Estimates, from a fitted model

For each compound: ML-estimated band-gap energy [eV]; ML-estimated bulk modulus [gigapascals]; ML-estimated Debye temperature Θ_D [K]; ML-estimated Young's modulus [GPa]
barium silver sulfide BaAgS₃ | 1.96, 41.1, 218, 44.3
As₀.₉Co₀.₁ | 0.60, 75, 323, 118
Si0.7Al0.3Se | 2.03, 26.0, 237, 40.3
cesium potassium indium bromide Cs₂KInBr₆ | 3.54, 14.6, 128, 18.5
ErV₀.₉₅P₀.₀₅O₄ | 3.72, 139, 422, 142
intermetallic Na₂.₉₁K₀.₀₉Bi | 0.18, 20.9, 198, 27.9
BOsSe | 1.08, 141, 314, 195
BaTmNb₂IrO₉ | 2.18, 141, 377, 166
Cr₅GaCu₂Bi₂O₁₄ | 1.52, 175, 478, 197
barium gallium oxide BaGa₂O₄ | 4.99, 82, 356, 97
sodium bismuth antimonide Na₃Bi₀.₉Sb₀.₁ | 0.21, 21.1, 203, 28.6
Rb₀.₄Cs₁.₆NaErCl₆ | 6.86, 20.0, 186, 27.0
Mn₀.₀₄Zn₀.₉₆GaVO₄ | 2.18, 173, 526, 188
ZnSn₂Hg₃S₂F₈ | 3.15, 34.8, 188, 41.8
Lu₀.₈In₀.₂O₃Rh | 1.80, 210, 399, 204
Li2TeCO5 | 4.50, 43.4, 363, 59
dysprosium indium mercury sulfide DyInHg₃S₆ | 1.91, 51, 181, 50
SrLi2SnTe4 | 1.13, 24.5, 167, 29.1
SrCuSiH₂O₅ | 3.23, 73, 446, 97
Se3SnSr (P63/mmc) | 1.24, 41.0, 198, 47.5
GaSnAsS | 0.96, 42.6, 239, 61
NaTaS₂O₇ | 4.24, 32.2, 311, 55
LiYbGeS₄ | 2.34, 46.6, 269, 56
C₂H₆Cd₀.₈Mg₀.₂ | 4.41, 11.8, 262, 17.2